# Surrogate-model predictions for known or invented materials (not simulated directly)

* a-MoGePS (atomic ratio Mo:Ge:P:S = 8:56:9:27): ML-r2SCAN+rVV10 (remark: a learned potential made the glass) modulus of elasticity in tension 63 GPa
* a-Ba–Sr–K–O (33.8 at.% Ba, 12.8 at.% Sr, 4.6 at.% K and 48.8 at.% O): ML-r2SCAN+rVV10 (remark: a learned potential made the glass) modulus of elasticity in tension 37.1 GPa